Surrogate-model predictions

Mg diffusing interstitially in Al$_2$O$_3$ [R-3c] (corundum, neutral charge state) was studied in estimated HSE06 hybrid DFT, where its migration barrier equals 1.84 eV. Vacancy-mediated B diffusion on the Co sublattice in Co [P6$_3$/mmc] (hcp) was studied in ML-predicted r2SCAN meta-GGA, where its migration barrier equals 0.85 eV. Vacancy-mediated O diffusion on the F sublattice in YF$_3$ [Pnma] (orthorhombic, 2+ charge state) was studied in ML-estimated HSE06 hybrid DFT, where its migration barrier equals 0.74 eV. Within ML-predicted r2SCAN meta-GGA, Re migration by the vacancy mechanism in C [Fd-3m] (diamond-cubic, on C's site, paired with a vacancy of C, charge +1) is found to have a migration barrier of 8.59 eV. Within ML-predicted r2SCAN meta-GGA, vacancy-mediated Ba diffusion on the Si sublattice in SiC [F-43m] (3C, 2+ charge state) is found to have a migration barrier of 5.68 eV. N migration by the interstitial mechanism in HfO2 [Pca21] (polar orthorhombic, charge +3) was studied in surrogate HSE06 hybrid DFT, where its migration barrier equals 0.95 eV. Within ML-estimated HSE06 hybrid DFT, Cl diffusing interstitially in MgO (1+ charge state) is found to have a migration barrier of 2.11 eV. Within ML-estimated HSE06 hybrid DFT, Pd diffusing interstitially in GeO$_2$ [P3$_1$21] (α-quartz, 1+ charge state) is found to have a migration barrier of 0.44 eV. Zr diffusing interstitially in SiO$_2$ [P3$_2$21] (α-quartz, 4+ charge state) was studied in surrogate r2SCAN meta-GGA, where its migration barrier equals 1.01 eV. Vacancy-mediated F diffusion on the Te sublattice in ZnTe (3+ charge state) was studied in estimated HSE06 hybrid DFT, where its migration barrier equals 1.38 eV. Co diffusing interstitially in Y$_2$O$_3$ [Ia-3] (bixbyite, 2+ charge state) was studied in ML-estimated HSE06 hybrid DFT, where its migration barrier equals 1.22 eV. Within estimated HSE06 hybrid DFT, vacancy-mediated Se diffusion on the O sublattice in TiO$_2$ [P4$_2$/mnm] (rutile, 2+ charge state) is found to have a migration barrier of 1.94 eV. Within ML-HSE06 hybrid DFT, Br migration by the vacancy mechanism in AlN [P63mc] (wurtzite, on N's site, paired with a vacancy of N, charge +1) is found to have a migration barrier of 5.05 eV. C migration by the vacancy mechanism in ZrO2 [P21/c] (monoclinic, on O's site, paired with a vacancy of O, charge +2) was studied in estimated r2SCAN meta-GGA, where its migration barrier equals 2.32 eV. B diffusing interstitially in WSe$_2$ [P6$_3$/mmc] (bulk 2H, 1+ charge state) was studied in ML-predicted r2SCAN meta-GGA, where its migration barrier equals 1.06 eV. Within surrogate HSE06 hybrid DFT, Ti diffusing interstitially in ZnGaInO$_4$ [P2/m] (ordered crystalline, 3+ charge state) is found to have a migration barrier of 1.34 eV. Vacancy-mediated Ca diffusion on the Ga sublattice in GaP (4- charge state) was studied in ML-predicted HSE06 hybrid DFT, where its migration barrier equals 2.24 eV. P migration by the interstitial mechanism in GaAs [F-43m] (zinc-blende, charge +3) was studied in estimated r2SCAN meta-GGA, where its migration barrier equals 1.32 eV. Hf diffusing interstitially in GaSb (2+ charge state) was studied in estimated r2SCAN meta-GGA, where its migration barrier equals 1.46 eV. Vacancy-mediated Cu diffusion on the Si sublattice in NiSi$_2$ [Fm-3m] (fluorite-type) was studied in ML-estimated r2SCAN meta-GGA, where its migration barrier equals 1.76 eV. Mn diffusing interstitially in In$_2$O$_3$ [Ia-3] (bixbyite, 4+ charge state) was studied in ML-HSE06 hybrid DFT, where its migration barrier equals 1.24 eV. Within ML-estimated r2SCAN meta-GGA, vacancy-mediated Lu diffusion on the Zn sublattice in ZnO (1- charge state) is found to have a migration barrier of 1.34 eV. Within ML-r2SCAN meta-GGA, Zr diffusing interstitially in AlAs (1+ charge state) is found to have a migration barrier of 2.13 eV. Co diffusing interstitially in ZnS [F-43m] (zinc-blende, 2+ charge state) was studied in ML-predicted r2SCAN meta-GGA, where its migration barrier equals 0.48 eV.